| compound | symmetry | system | functional | work function Φ [eV] |
|---|---|---|---|---|
| Nd4HfMg2B16 | R-3m | (01-12) surface | ML-r2SCAN | 3.36 |